Approximate values from a learned model for real and hypothetical materials

ML-DFT (r2SCAN) predicts that RuY₂Si₂ (C2/m, monoclinic) has a Debye temperature TD of 427 K.
ML-DFT (r2SCAN) gives ZrY₅La₂ (Amm2, orthorhombic) a Debye temperature TD of 211 K.
ML-DFT (r2SCAN) gives Bi₂IrNi₆ (P6̄2m, hexagonal) a Debye temperature TD of 229 K.
ML-DFT (r2SCAN) predicts that PtMo₄Mn₅ (P4/mmm, tetragonal) has a Debye temperature TD of 380 K.
ML-DFT (r2SCAN) predicts that Ir₂Zn₂Si₃ (C2/m, monoclinic) has a Debye temperature TD of 380 K.
ML-DFT (r2SCAN) gives Zn₁₄Sc₆Zr₈Y₉ (Pmm2, orthorhombic) a Debye temperature TD of 313 K.
ML-DFT (r2SCAN) predicts that BaTeO₃ (C2, monoclinic) has a Debye temperature TD of 212 K.
ML-DFT (r2SCAN) predicts that Al₂InPd₉ (P4/mmm, tetragonal) has a Debye temperature TD of 288 K.
ML-DFT (r2SCAN) predicts that Co₈Zn₇Yb₁₆La (P2₁/m, monoclinic) has a Debye temperature TD of 199 K.
ML-r2SCAN+U gives Ca2FeGaO6 (P21/c) a Debye temperature TD of 667 K.
ML-DFT (r2SCAN) gives SnNiB₁₄ (Imma, orthorhombic) a Debye temperature TD of 962 K.
ML-DFT (r2SCAN) gives MgSnAs₂O₈ (C2/m, monoclinic) a Debye temperature TD of 485 K.